Estimates from a network trained on simulations for known or invented materials (not calculations)

NiSi2 (111)/SnO2 (110) interface
functional: ML-r2SCAN+rVV10 with HSE06 band edges
remark: this method failed a lab check
Schottky barrier to the conduction band: -0.3 eV

Fm-3m ThP(100) on Pna21 ZnSiN2(010)
functional: ML-r2SCAN+rVV10 with HSE06 band edges
remark: this method failed a lab check
Schottky barrier to the conduction band: 2.0 eV

SrTl (100)/SrS (100) interface, coincidence cell 2
functional: ML-r2SCAN+rVV10 with HSE06 band edges
remark: this method failed a lab check
Schottky barrier to the conduction band: 0.8 eV

P6/mmm TaB2(10-11) on Pnma YCrO3(100)
functional: ML-r2SCAN+rVV10 with HSE06 band edges
remark: this method failed a lab check
Schottky barrier to the conduction band: 1.8 eV

Ta5B6 (010)/BP (110) interface
functional: ML-r2SCAN+rVV10 with HSE06 band edges
remark: this method failed a lab check
Schottky barrier to the conduction band: 1.1 eV

Mo5Ge3 (101)/RaF2 (110) interface
functional: ML-r2SCAN+rVV10 with HSE06 band edges
remark: this method failed a lab check
Schottky barrier to the conduction band: 2.5 eV

Pt (111)/HgF2 (110) interface
functional: ML-r2SCAN+rVV10 with HSE06 band edges
remark: this method failed a lab check
Schottky barrier to the conduction band: 0.2 eV

Ti8C5 (01-12)/rhombohedral LaAlO3 (01-12) interface
functional: ML-r2SCAN+rVV10 with HSE06 band edges
remark: this method failed a lab check
Schottky barrier to the conduction band: 1.8 eV

I4/mcm CuAl2(110) on R-3c Al2O3(01-12)
functional: ML-r2SCAN+rVV10 with HSE06 band edges
remark: this method failed a lab check
Schottky barrier to the conduction band: 3.3 eV

Ni2Si (100)/PbTi3O7 (001) interface
functional: ML-r2SCAN+rVV10 with HSE06 band edges
remark: this method failed a lab check
Schottky barrier to the conduction band: 0.8 eV

Mn2Au (001)/K2Te (111) interface
functional: ML-r2SCAN+rVV10 with HSE06 band edges
remark: this method failed a lab check
Schottky barrier to the conduction band: 0.5 eV

NbGe2 (10-10)/B6P (0001) interface
functional: ML-r2SCAN+rVV10 with HSE06 band edges
remark: this method failed a lab check
Schottky barrier to the conduction band: 1.3 eV

TiSi2 (001) [Cmcm]/SrP (10-10) interface
functional: ML-r2SCAN+rVV10 with HSE06 band edges
remark: this method failed a lab check
Schottky barrier to the conduction band: 0.3 eV

Im-3m Mo(110) on F-43m BAs(111)B, fit 2
functional: ML-r2SCAN+rVV10 with HSE06 band edges
remark: this method failed a lab check
Schottky barrier to the conduction band: 1.2 eV

LaNi2 (111)/orthorhombic TlSe (010) interface
functional: ML-r2SCAN+rVV10 with HSE06 band edges
remark: this method failed a lab check
Schottky barrier to the conduction band: 0.2 eV

LuIr2 (110)/Ca3AsN (110) interface
functional: ML-r2SCAN+rVV10 with HSE06 band edges
remark: this method failed a lab check
Schottky barrier to the conduction band: 0.9 eV

Zr5Ge3 (10-10)/ZnF2 (100) interface
functional: ML-r2SCAN+rVV10 with HSE06 band edges
remark: this method failed a lab check
Schottky barrier to the conduction band: 0.8 eV

Mn2Au (103)/MgSe2 (100) interface, coincidence cell 2
functional: ML-r2SCAN+rVV10 with HSE06 band edges
remark: this method failed a lab check
Schottky barrier to the conduction band: 1.9 eV

Ti (10-10)/hexagonal CdSe (0001)B interface, coincidence cell 3
functional: ML-r2SCAN+rVV10 with HSE06 band edges
remark: this method failed a lab check
Schottky barrier to the conduction band: -0.1 eV

NdSe (100)/RuAs2 (101) interface
functional: ML-r2SCAN+rVV10 with HSE06 band edges
remark: this method failed a lab check; 4f levels left out
Schottky barrier to the conduction band: 0.6 eV

SrSn (010)/RbLuS2 (0001) interface
functional: ML-r2SCAN+rVV10 with HSE06 band edges
remark: this method failed a lab check
Schottky barrier to the conduction band: 1.9 eV

P-6m2 LiPd(0001) on P63/mmc MoS2(0001)
functional: ML-r2SCAN+rVV10 with HSE06 band edges
remark: this method failed a lab check
Schottky barrier to the conduction band: 0.6 eV

YPt2 (110)/B (01-12) interface
functional: ML-r2SCAN+rVV10 with HSE06 band edges
remark: this method failed a lab check
Schottky barrier to the conduction band: 1.4 eV

WSi2 (001)/LaGaO3 (110) interface
functional: ML-r2SCAN+rVV10 with HSE06 band edges
remark: this method failed a lab check
Schottky barrier to the conduction band: 1.8 eV